Surrogate-model predictions

crystal  space group  case  theory  remark  ε(-1/-2) measured down from the conduction band edge [eV]
wurtzite GaN  P63mc  Mn substituting for Ga adjacent to a single Sr atom replacing Ga  ML-estimated HSE06  shallow levels aren't counted  0.77